However they are worded, all statements below give machine-learned estimates of the named method's results, not calculations or measurements. Some random noise has been added.

Result for Fe on Ga's site next to P on As's site in zinc-blende GaAs (F-43m), ML-estimated HSE06 level, binding energy for neutral defects (> 0 is attractive): 0.4 eV.
Going by ML-estimated HSE06, the binding energy (positive if they attract) (between neutral defects) for the molybdenum–silver complex (Mo_i–Ag_In) in cubic indium oxide should be about 3.9 eV.
The table lists the ML-estimated HSE06 defect-pair binding energy for one oxygen atom adsorbed on the sheet immediately neighbouring one fluorine atom in place of a host S atom in monolayer WS2 (remark: all defects neutral) as 2.3 eV.
The complex binding energy (neutral defects, > 0 is attractive) that ML-estimated HSE06 assigns to the (Sb_Mg + P_O) complex in rock-salt MgO is about 4.8 eV.
Going by ML-estimated HSE06, the E_bind (isolated defects minus complex) for neutral pair from neutral constituents for Bi on N's site next to Sr on Ga's site in wurtzite GaN (P63mc) should be about 0.5 eV.
Our ML-estimated HSE06 estimate of the pair binding energy (neutral pair from neutral constituents, positive = bound) for a vanadium-on-Hf substitution complexed with Fe at an interstitial site in monoclinic hafnia is 2.9 eV.
